Machine-learning estimates, not calculations

ErNiSb(110)/B6P(10-11) junction
functional: ML-r2SCAN+rVV10
W_sep: 3.02 J m⁻²

MoB2(10-14)/SiSe2(100) junction
functional: ML-r2SCAN+rVV10
remark: this method failed a lab check: work of separation
W_sep: 0.6 J m⁻²

A15 W(100)/cubic C(100) junction
functional: ML-r2SCAN+rVV10
remark: this method failed a lab check: work of separation
W_sep: 4.69 J m⁻²

Mo3Ga(110)/AlTaO4(010) junction
functional: ML-r2SCAN+rVV10
remark: this method failed a lab check: work of separation
W_sep: 1.9 J m⁻²

Co(0001) on top of OsO2(101) (rutile structure)
functional: ML-r2SCAN+rVV10
remark: this method has passed no lab check, and failed one on pairs that react
W_sep: 2.96 J m⁻²

P-31m CaSb2O6(10-12) on Fd-3m La2Hf2O7(110)
functional: ML-r2SCAN+rVV10
W_sep: 1.17 J m⁻²

Pm-3m BaMoO3(110) on I41/amd Sn(100)
functional: ML-r2SCAN+rVV10
W_sep: 0.84 J m⁻²

Li(110) on top of N-terminated TaN(0001) (tungsten carbide structure)
functional: ML-r2SCAN+rVV10
remark: this method has passed no lab check, and failed one on pairs that react
W_sep: 4.11 J m⁻²

Mn2Au(110)/TmN(100) junction
functional: ML-r2SCAN+rVV10
remark: this method failed a lab check: work of separation
W_sep: 1.77 J m⁻²

Ru(10-10)/MgGeP2(001) junction
functional: ML-r2SCAN+rVV10
remark: this method failed a lab check: work of separation
W_sep: 3.3 J m⁻²

NdSe(100)/FeAl6(100) junction
functional: ML-r2SCAN+rVV10
W_sep: 1.42 J m⁻²

YMg(110)/NaO(10-10) junction
functional: ML-r2SCAN+rVV10
remark: this method failed a lab check: work of separation
W_sep: 4.43 J m⁻²